Values estimated by a neural network:

According to ML-r2SCAN, quasi-harmonic to first order, calcium metatantalate (No. 60) has a mean linear thermal expansion at 300 K by r2SCAN of 6.6 10⁻⁶/K.